Surrogate-model predictions

ML-estimated r2SCAN+rVV10 gives TlCl (110) covered by ScGe (111) (remark: this method failed a lab check: work of separation) a work of separation of 0.82 J/m².
ML-estimated r2SCAN+rVV10 predicts that CuAlTe₂ (110) covered by Au (110) (remark: this method failed a lab check: work of separation) has a work of separation of 1.25 J/m².